Estimated by a model fitted to DFT

ML-HSE06 predicts that the first-neighbour pair formed by the Cu_i defect and one Be atom in place of a host Ge atom in diamond-cubic Ge in Fd-3m has a binding energy when E_F lies at mid-gap of 0.77 eV.
ML-HSE06 gives the Na_Si-Si_O complex in HfSiO4 in I41/amd a binding energy (positive if they attract) (Na_Si(-3) + Si_O(-2) → Na_Si–Si_O(-5)) of -1.47 eV.
ML-estimated HSE06 predicts that a single As atom replacing N as a nearest neighbour of the Ti-on-Al substitution in wurtzite AlN has a fixed-charge binding energy (q = +2) of -0.23 eV.
estimated HSE06 predicts that an Al_In substitution paired with interstitial C in bixbyite In2O3 has a binding energy of the +2 complex of 0.93 eV.
ML-estimated HSE06 predicts that Si on O's site next to interstitial N in anatase TiO2 in I41/amd has a neutral-state association energy of 2.07 eV.
ML-estimated HSE06 gives substitutional P on the Si site and the In-on-Si substitution side by side in β-Si3N4 a stabilization energy of the pair in In_Si(-1) + P_Si(-3) → In_Si–P_Si(-4) of -1.21 eV.
surrogate HSE06 gives Mo on Sc's site next to interstitial Cu in bixbyite Sc2O3 an energy released by the reaction Mo_Sc(-1) + Cu_i(+1) → Mo_Sc–Cu_i(0) of 1.1 eV.
ML-predicted HSE06 gives an extra Cl atom between lattice sites and Hf on the Zr sublattice on neighbouring sites in monoclinic ZrO2 in P21/c a binding energy (positive if they attract) (Fermi level at mid-gap) of 0.03 eV.
estimated HSE06 predicts that the first-neighbour pair formed by substitutional Hf on the Mg site and one Cu atom in place of a host Mg atom in rock-salt MgO has a complex binding energy with E_F at the conduction band's bottom of 0.54 eV.
ML-predicted HSE06 gives interstitial Fe as a nearest neighbour of a single Cu interstitial in c-Si a reaction energy gain for Cu_i(0) + Fe_i(0) → Cu_i–Fe_i(0) of 0.42 eV.
surrogate HSE06 predicts that P on Te's site next to interstitial C in zinc-blende ZnTe has a binding energy (positive if they attract) (between neutral defects) of 1.6 eV.
estimated HSE06 gives a N_i interstitial beside a chlorine interstitial in diamond (C) a defect-pair binding energy for Cl_i(0) + N_i(-1) → Cl_i–N_i(-1) of 2.69 eV.
ML-HSE06 predicts that Na at a site normally held by In and Al at a site normally held by In on neighbouring sites in zinc-blende InP has a binding energy of the pair in charge state 0 of 0.17 eV.
ML-HSE06 predicts that Be on Hf's site next to In on Hf's site in monoclinic HfO2 has a binding energy at E_F = the conduction band's bottom of -0.15 eV.
ML-HSE06 gives a nearest-neighbor pair of In in place of one Y atom and substitutional B on the Y sublattice in bixbyite Y2O3 a pair binding energy at total charge +1 of 0.4 eV.
ML-estimated HSE06 gives the Ga_Hf-Co_i pair in Hf0.5Zr0.5O2 in hafnia's polar orthorhombic form, with Hf and Zr in alternate (001) planes a binding energy (positive if they attract) (Ga_Hf(-1) + Co_i(-1) → Ga_Hf–Co_i(-2)) of 0.63 eV.
ML-estimated HSE06 predicts that the Mn-on-Ga substitution directly beside one B atom in place of a host Ga atom in β-Ga2O3 has a defect-pair binding energy for B_Ga(0) + Mn_Ga(0) → B_Ga–Mn_Ga(0) of 0.17 eV.
estimated HSE06 gives a nearest-neighbor pair of lithium substituting for zinc and substitutional hafnium on the zinc sublattice in zinc-blende ZnSe a fixed-charge binding energy (q = 0) of 0.45 eV.
surrogate HSE06 gives a substitutional Zn impurity at the Si site next to a vanadium interstitial defect in sinoite (disilicon dinitride oxide) a pairing energy for (Zn_Si–vanadium_i)• from Zn_Si′ + vanadium_i•• (energy cost of separating the pair) of 2.95 eV.
ML-HSE06 gives Ca in place of one Si atom paired with a Li atom at an interstitial site in low quartz (SiO2) a neutral-state association energy of 7.06 eV.
estimated HSE06 gives C on O's site next to interstitial Cl in ceria (CeO2) in Fm-3m an energy released by the reaction C_O(+6) + Cl_i(+1) → C_O–Cl_i(+7) of -0.19 eV.
estimated HSE06 gives C on O's site next to interstitial N in α-Al2O3 in R-3c a binding energy (positive if they attract) (C_O(+1) + N_i(0) → C_O–N_i(+1)) of 3.84 eV.
surrogate HSE06 predicts that a Lu atom occupying a W site paired with Mn in place of one W atom in bulk 2H-WSe2 has a defect-pair binding energy for Lu_W(-1) + Mn_W(+1) → Lu_W–Mn_W(0) of 0.56 eV.
estimated HSE06 predicts that the first-neighbour pair formed by a single N atom replacing B and one Si atom in place of a host B atom in bulk hexagonal BN has a Fermi-level-dependent binding energy at mid-gap of 0.68 eV.
ML-HSE06 gives the Zr_B substitutional defect as a nearest neighbour of substitutional S on the As site in c-BAs a charge-neutral pair binding energy of 1.58 eV.
ML-HSE06 gives interstitial Ni beside S on the O site in wurtzite BeO a neutral complex dissociation energy of 0.65 eV.
ML-HSE06 gives the nearest-neighbour pair of the Mg_Mo substitutional defect and Se substituting for S in bulk 2H-MoS2 a binding energy (attraction positive) for Mg_Mo(-3) + Se_S(0) → Mg_Mo–Se_S(-3) of 0.01 eV.
ML-predicted HSE06 gives a vacancy of Ga next to interstitial Cr in zinc-blende GaAs in F-43m a complex binding energy, v_Ga(-1) + Cr_i(+1) → v_Ga–Cr_i(0) of 1.93 eV.
estimated HSE06 gives a complex of a N_O substitution and substitutional nitrogen on the oxygen sublattice in alpha-SnO a binding energy (positive if they attract) (N_O(-1) + N_O(-1) + 2 h⁺ → N_O–N_O(0)) of 0.56 eV.
estimated HSE06 predicts that the Ni_Ga-Sn_Ga complex in hexagonal GaN has a binding energy when E_F lies at mid-gap of 0.41 eV.
ML-HSE06 predicts that Si in place of one Sn atom paired with an extra, interstitial Be atom in rutile SnO2 in P42/mnm has a binding energy of the +2 complex of 0.7 eV.
surrogate HSE06 predicts that the Ca_Ga-Y_Ga complex in InGaZnO4 in P2/m (an ordered alloy) has a complex binding energy for total charge -1 of 0.02 eV.